amorphous Ta/Nb/Hf-doped Bi2O3 (11 cation % Ta, 7 cation % Nb and 4 cation % Hf) by ML-r2SCAN with HSE06's shift (remark: a learned potential made the glass; this method failed a lab check) → estimated optical gap E_opt from Tauc extrapolation 3.34 eV
amorphous Sn84Mg12In4 oxide by ML-r2SCAN+rVV10 (remark: a learned potential made the glass) → E 129 GPa
Cd0.5625Zn0.4375Se/Cd0.6875Zn0.3125Se heterojunction grown on InP(001) by ML-HSE06 with spin–orbit coupling (remark: this method failed a lab check) → valence band lineup (Zn0.4375Cd0.5625Se measured from Zn0.3125Cd0.6875Se) -0.03 eV
tetragonal SnPd5Te(001) (#123) by an ML model of the study of adsorption in HSE06+D4 (starting from r2SCAN's structures) → ΔE_ads of H (HSE06-D4) -0.61 eV
CuAg4Zn5 (P4/mmm) by ML-r²SCAN → unscreened plasma frequency 8.76 eV
orthorhombic NaLuZrO4 (#62) by ML-r²SCAN → ion-clamped dielectric constant 3.84
ScAs(100) (Fm-3m)/Cu2MgSiSe4(010) (Pmn21) by ML-r2SCAN+rVV10 (remark: this method failed a lab check) → separation work 0.62 J/m^2
LaSe on AlGaN2(0001) by ML-r²SCAN → specific interfacial energy 1.22 J/m^2
palladium containing dissolved calcium at 800 kelvin by ML-r²SCAN → Gibbs free energy of grain boundary segregation -0.51 eV
trigonal Ba3Lu2WO9 (#164) by ML-r²SCAN → effective mass (holes) 1.96 m_0
LaYTeAu2SeO2 (P-1) by ML-r²SCAN → static ε_r 21.4
triclinic AlMg2NbO6 (#2), neutral vacant O site (Va_{O}), in the oxygen-rich limit by ML-PBEsol → ΔE_f 6.27 eV